Estimated by a model fitted to DFT

estimated r2SCAN+rVV10 gives the Ni2Si (101) (Co2Si type)–Ni (001) interface (remark: this method has passed no lab check, and failed one on pairs that react) an interface separation energy of 4.44 J/m2.
estimated r2SCAN+rVV10 gives cubic Ir (110)/cubic ErSb (100) a work of separation per unit area of 3.2 J/m2.